{"compound": "CsLiRePt4", "space_group": "P21/m", "method": "ML-r2SCAN+rVV10", "spin polarisation at Fermi level [%]": 5}
{"compound": "Sr3Zn7Rh4", "space_group": "C2/m", "method": "ML-r2SCAN", "resistivity times mean free path along worst axis [×10⁻¹⁶ Ω m²]": 33.7}
{"compound": "MnFe2WO8", "space_group": "Cmmm", "method": "ML-r2SCAN+U", "Debye temperature [K]": 604}
{"compound": "Ag2InSn", "space_group": "Amm2", "method": "ML-r2SCAN", "unscreened plasma energy of free electrons [eV]": 7.40}
{"compound": "orthorhombic PtGe(001)/tetragonal AlInAs2(100) [zincblende (110)]", "method": "ML-r2SCAN+rVV10", "shortest distance across [Å]": 2.41}
{"compound": "FeCo6In", "space_group": "C2/m", "method": "ML-r2SCAN", "spin polarisation at Fermi level [%]": -61}
{"compound": "Mg2CaSN4", "space_group": "I-42m", "system": "at 300 K", "method": "ML-r2SCAN", "heat capacity weighted anharmonic linewidth percent of frequency": 1.24}
{"compound": "Cr2MoO7", "space_group": "Cm", "method": "ML-r2SCAN", "lowest plasma frequency [eV]": 0.21}
{"compound": "SrNb2SbO8", "space_group": "C2/m", "method": "ML-r2SCAN+U", "formation energy with spin-orbit coupling [eV/atom]": -2.55}
{"compound": "BaCaZnN2", "space_group": "I4mm", "method": "ML-r2SCAN", "largest longitudinal e [C/m²]": 0.46}
{"compound": "BSb", "space_group": "R-3", "system": "at 300 K", "method": "ML-r2SCAN+rVV10", "median speed (heat carriers) [km/s]": 2.98}
{"compound": "CsSmMgS3", "space_group": "R-3m", "method": "ML-r2SCAN+rVV10 and r2SCAN", "hole polaron mass [m_e]": 2.16}
{"compound": "Ca8HfZr4Ti3S24", "space_group": "Pnma", "method": "ML-r2SCAN+rVV10", "cohesive energy [eV/atom]": 5.41}
{"compound": "Ca3In2N4", "space_group": "C2/c", "system": "absolute temperature 300 K", "method": "ML-r2SCAN", "frequency below which heat is carried (50%) [cm-1]": 54.0}
{"compound": "Ca2PtGa3", "space_group": "Cm", "method": "ML-r2SCAN", "plasmonic quality −ε1/ε2 at 633 nm": 0.12}
{"compound": "Rb2Li5B7O14", "space_group": "Ama2", "method": "ML-r2SCAN+SOC", "valence spin splitting [meV]": 0.05}
{"compound": "Sr3Hf3Sc2", "space_group": "C2/c", "method": "ML-r2SCAN", "reflectance (450 nm) [%]": 51.9}
{"compound": "Na2GeBi", "space_group": "F-43m", "method": "ML-r2SCAN", "mean sound speed [km/s]": 1.49}
{"compound": "Hg3(AlO3)2", "space_group": "R-3c", "method": "ML-r2SCAN+rVV10", "Debye temperature of the mean phonon frequency [K]": 678}
{"compound": "C5H6ClNO5", "space_group": "P-1", "system": "absolute temperature 300 K", "method": "ML-r2SCAN", "median lifetime (heat carriers) [ps]": 2.66}
{"compound": "Sr16PdSn7O32", "space_group": "P-1", "method": "ML-r2SCAN", "magnetic moment [μB per atom]": 0.000}
{"compound": "PtCoP2O7", "space_group": "P1", "method": "ML-r2SCAN+U and HSE06", "largest longitudinal e [C/m²]": 0.52}
{"compound": "Rb2MnP2", "space_group": "P3m1", "method": "ML-r2SCAN", "magnetisation [T]": 0.220}
{"compound": "NiCu3", "space_group": "P-6m2", "method": "ML-r2SCAN", "reflectance (450 nm) [%]": 60.9}